* InP/InAlAs (In fraction 0.125) heterostructure, coherently strained to (001)-oriented ZnSe: ML-HSE06 with spin–orbit coupling (remark: this method failed a lab check) VBM of InP relative to In0.125Al0.875As 0.10 eV